Approximate values: calculated results with some random noise added.

For a system consisting of Al$_{\mathrm{Zr}}$–Ta$_{\mathrm{Zr}}$ in monoclinic zirconia, the approximate PBE0 (+/0) CTL above the VBM is 0.67 eV.
The predicted (2+/+) CTL above the VBM for O on N's site next to a vacancy of N in wurtzite AlN (P63mc), using approximate PBE0, is about 3.74 eV.
With approximate hybrid DFT (HSE06), the (+/0) CTL above the VBM for Ca$_{\mathrm{Zr}}$–Sr$_{\mathrm{Zr}}$ in baddeleyite (zirconia) (remark: the host may rearrange around Ca_Zr–Sr_Zr(+1); a lower state of Ca_Zr–Sr_Zr(+1) may be missing; the host may rearrange around Ca_Zr–Sr_Zr(0)) is about 1.2 eV.
For reference, the approximate hybrid DFT (HSE06) (+/-) CTL above the VBM for Ge on Al's site next to Y on Al's site in α-Al2O3 (R-3c) is about 5.6 eV.
For Sc on Al's site next to a vacancy of Al in wurtzite AlN (P63mc) (remark: Sc_Al–v_Al can rearrange into a lower defect), the (2-/3-) CTL above the VBM expected from approximate hybrid DFT (HSE06) is 2.87 eV.
With the approximate PBE0 functional, the (3-/5-) CTL above the VBM for Sr$_{\mathrm{Hf}}$–W$_{\mathrm{Hf}}$ in HZO (HfZrO$_4$) (Pc, monoclinic, alloy with ordered site occupancy) (remark: some electrons of Sr_Hf–W_Hf(-5) may be the host's own; Sr_Hf–W_Hf(-5) may not be converged) works out to 5.14 eV.
